| formula | theory | remark | ideal work of separation with unrelaxed surfaces [J m-2] |
|---|---|---|---|
| ZrW on amorphous SiO2 | ML-r2SCAN | a learned potential made the glass | 2.8 |